Machine-learning estimates, not calculations

Within surrogate HSE06, substitutional potassium on the tin sublattice beside substitutional aluminum on the tin sublattice in romarchite (SnO) is found to have a binding energy of the pair in charge state 0 of 0.54 eV. Within estimated HSE06, the Si-on-Hf substitution as a nearest neighbour of Hf at an interstitial site in monoclinic HfO2 is found to have a fixed-charge binding energy for Si_Hf(0) + Hf_i(+2) → Si_Hf–Hf_i(+2) of 2.37 eV. Within estimated HSE06, the nearest-neighbour pair of one Al atom in place of a host W atom and an interstitial Li atom in 2H-WS2 is found to have a pair binding energy for a Fermi level at the valence band's top of 0.52 eV. Within ML-HSE06, interstitial F next to a single Mn interstitial in germanium is found to have a fixed-charge binding energy for F_i(-1) + Mn_i(+1) → F_i–Mn_i(0) of 0.76 eV. Within estimated HSE06, Zr in place of one Si atom beside substitutional Au on the Si sublattice in Si-I is found to have a neutral complex dissociation energy of 0.71 eV. Within surrogate HSE06, P replacing a Ge atom paired with a W_Ge substitution in quartz-type GeO2 is found to have a complex binding energy for total charge +2 of -0.34 eV. Sc on Ga's site next to Y on Ga's site in wurtzite GaN was studied in ML-predicted HSE06, where its binding energy (positive if they attract) (Fermi level at the valence band's top) equals 0 eV. Within ML-HSE06, a complex of Ge on the Ti sublattice and substitutional B on the Ti site at nearest-neighbour separation in anatase TiO2 is found to have a binding energy of the neutral pair of 0.18 eV. Within ML-estimated HSE06, the Ni interstitial adjacent to a vacancy on the Sc sublattice in cubic Sc2O3 (Ia-3) is found to have a pair binding energy for a Fermi level at the conduction band's bottom of 1.1 eV. Within ML-estimated HSE06, Cl at a site normally held by O immediately neighbouring Se substituting for O in rock-salt MgO is found to have a binding energy, neutral complex from neutral partners of 0.14 eV. Substitutional Mg on the Si site next to In occupying one C site in 4H-SiC (P63mc) was studied in ML-predicted HSE06, where its energy lowering upon pairing, In_C(+1) + Mg_Si(-1) → In_C–Mg_Si(0) equals 2.47 eV. Within ML-HSE06, a Cu_Ga substitution paired with an extra, interstitial beryllium atom in zinc-blende GaP (F-43m) is found to have a binding energy for E_F pinned at the valence band's top of 1.34 eV.